Machine-learning estimates for known or invented materials (not simulated directly).

| Compound | Space group | Theory | Coefficient α of the SOC-induced valence-band spin splitting [eV Å] |
|---|---|---|---|
| Ca3AlN3 | Cmce | ML-r²SCAN + SOC | 0.0000 |
| NaCdInS3 | Cm | ML-r²SCAN + SOC | 0.0914 |
| ordered Sn0.25Ge0.25Si0.5 | I-42d | ML-r²SCAN + SOC | 0.0889 |
| Mg3SbP | P21/m | ML-r²SCAN + SOC | 0.0000 |
| CaHf4N6 | P2/m | ML-r²SCAN + SOC | 0.0000 |
| B20H13ClO2S | P-1 | ML-r²SCAN + SOC | 0.0000 |
| Sr2Zn3(AsO4)2(TeO3)2 | Cm | ML-r²SCAN + SOC | 0.0834 |
| Bi2CuCoO6 | P-1 | ML-r²SCAN + SOC | 0.0000 |
| AgIO3 | R3m | ML-r²SCAN + SOC | 0.3392 |
| ordered Mg0.2Hg0.4Zn0.4Te | I-4m2 | ML-r²SCAN + SOC | 0.1431 |
| Tl2Bi4S6O3 | P-1 | ML-r²SCAN + SOC | 0.0000 |
| Cs3K2Hg2B2F13 | Cm | ML-r²SCAN + SOC | 0.0992 |